Surrogate-model predictions

Task: estimate the estimated r²SCAN+rVV10 result for Fm-3m K₂PdCl₆ (111)/Pnma YCuS₂ (001).
Answer: work of separation (WoS) 0.3 J m⁻²

Q: What does estimated r²SCAN+rVV10 give for I4/mcm Co₂B (110)/Pbam Ti₉Se₂ (100)?
A: The work of separation (WoS) is 5 J m⁻².

Task: estimate the estimated r²SCAN+rVV10 result for I4/mcm RbN3(001) on Fm-3m SrSe(100).
Answer: work of separation (WoS) 0.5 J m⁻²

Task: estimate the estimated r²SCAN+rVV10 result for Cmcm Zr₃AlN (021)/Fm-3m ZrO₂ (110) (remark: this method failed a lab check: work of separation).
Answer: work of separation (WoS) 2.7 J m⁻²

Q: What does estimated r²SCAN+rVV10 give for Fd-3m LuIr₂ (100)/P6/mmm ThIr₅ (10-10)?
A: The work of separation (WoS) is 4 J m⁻².

Task: estimate the estimated r²SCAN+rVV10 result for Fm-3m Cu(110) on Pa-3 PdAs2(110).
Answer: work of separation (WoS) 2.3 J m⁻²

Task: estimate the estimated r²SCAN+rVV10 result for P63/mmc WB2(0001) on R-3m KPrTe2(10-14) (remark: this method failed a lab check: work of separation).
Answer: work of separation (WoS) 1.7 J m⁻²

Q: What does estimated r²SCAN+rVV10 give for CoAl(110) on Li3PO4(010) (lithiophosphate structure) (remark: this method failed a lab check: a work of adhesion's change between two substrates)?
A: The interfacial cleavage energy is 0.5 J m⁻².

Q: What does estimated r²SCAN+rVV10 give for Fm-3m Cu (111)/I4₁/a BaAu₂O₄ (112) (remark: this method failed a lab check: work of separation)?
A: The work of separation (WoS) is 2.8 J m⁻².

Q: What does estimated r²SCAN+rVV10 give for P2₁2₁2 Pd₇Se₄ (010)/Fm-3m Ar (110) (remark: this method failed a lab check: work of separation)?
A: The work of separation (WoS) is 0.2 J m⁻².

Q: What does estimated r²SCAN+rVV10 give for Pm-3m FeRh (100)/I4/mmm Sr₂TiO₄ (001) (remark: this method failed a lab check: work of separation)?
A: The work of separation (WoS) is 1.7 J m⁻².

Task: estimate the estimated r²SCAN+rVV10 result for Im-3m V (100)/Fm-3m ThO₂ (110) (remark: this method failed a lab check: work of separation).
Answer: work of separation (WoS) 1.7 J m⁻²

Task: estimate the estimated r²SCAN+rVV10 result for Pm-3m TbHg (111)/P-3m1 CaCd₂As₂ (0001) (remark: this method failed a lab check: work of separation).
Answer: work of separation (WoS) 1.6 J m⁻²

Q: What does estimated r²SCAN+rVV10 give for Cmcm YSi (001)/R3m MoS₂ (0001) (remark: this method failed a lab check: work of separation)?
A: The work of separation (WoS) is 0.9 J m⁻².

Q: What does estimated r²SCAN+rVV10 give for P4₁2₁2 TeO₂ (110)/C2/c YNbO₄ (22-1)?
A: The work of separation (WoS) is 1.1 J m⁻².

Task: estimate the estimated r²SCAN+rVV10 result for P6/mmm ZrB2(0001) on R-3m Ba3V2O8(0001) (remark: this method failed a lab check: work of separation).
Answer: work of separation (WoS) 0.4 J m⁻²

Task: estimate the estimated r²SCAN+rVV10 result for Li (110)/MnP-type PdSi (011) (remark: this method has passed no lab check, and failed one on pairs that react).
Answer: interfacial cleavage energy 2.3 J m⁻²

Q: What does estimated r²SCAN+rVV10 give for Fm-3m PtIn₂ (111)/Fd-3m Ge (111) (remark: this method failed a lab check: work of separation)?
A: The work of separation (WoS) is 1.7 J m⁻².

Task: estimate the estimated r²SCAN+rVV10 result for Pm-3n V3Sn(111) on Pm-3n Mo3Ge(111).
Answer: work of separation (WoS) 5.8 J m⁻²

Q: What does estimated r²SCAN+rVV10 give for I4/mmm Gd₂BiO₂ (001)/Fm-3m CaS (100) (remark: this method failed a lab check: work of separation)?
A: The work of separation (WoS) is 1 J m⁻².

Q: What does estimated r²SCAN+rVV10 give for Fm-3m VH₂ (111)/R-3m RbTbS₂ (0001) (remark: this method failed a lab check: work of separation)?
A: The work of separation (WoS) is 0.2 J m⁻².

Q: What does estimated r²SCAN+rVV10 give for Pnma CaTiO₃ (001)/P-43m Cu₃TaSe₄ (110)?
A: The work of separation (WoS) is 0.9 J m⁻².

Q: What does estimated r²SCAN+rVV10 give for I4/mmm In(110) on I4/m Zr5Te4(110)?
A: The work of separation (WoS) is 1 J m⁻².

Task: estimate the estimated r²SCAN+rVV10 result for P63mc CuI(10-10) on F-43m SiC(110).
Answer: work of separation (WoS) 1.2 J m⁻²

Task: estimate the estimated r²SCAN+rVV10 result for P-3m1 Ti₂O (01-11)/P6₃mc MoN (10-10).
Answer: work of separation (WoS) 4.1 J m⁻²

Task: estimate the estimated r²SCAN+rVV10 result for P63/mmc Tc(10-10) on P63mc BeO(10-10) (remark: this method failed a lab check: work of separation).
Answer: work of separation (WoS) 2 J m⁻²

Q: What does estimated r²SCAN+rVV10 give for R-3m SnSb2Te4(0001) on I41/a CaMoO4(001)?
A: The work of separation (WoS) is 0.3 J m⁻².

Q: What does estimated r²SCAN+rVV10 give for Fm-3m Pb (100)/R-3m Bi (01-15)?
A: The work of separation (WoS) is 0.7 J m⁻².

Q: What does estimated r²SCAN+rVV10 give for Fm-3m Pt (111)/Fm-3m CoSi₂ (110)?
A: The work of separation (WoS) is 4.6 J m⁻².

Task: estimate the estimated r²SCAN+rVV10 result for Ir (001)/TaN (110) (rock salt type) (remark: this method has passed no lab check, and failed one on pairs that react).
Answer: interfacial cleavage energy 4.8 J m⁻²

Task: estimate the estimated r²SCAN+rVV10 result for Im-3m Na (100)/Fm-3m La (100).
Answer: work of separation (WoS) 0.7 J m⁻²

Task: estimate the estimated r²SCAN+rVV10 result for P4/mmm SrNb₄O₆ (001)/Pm-3m LaSn₃ (100).
Answer: work of separation (WoS) 1.2 J m⁻²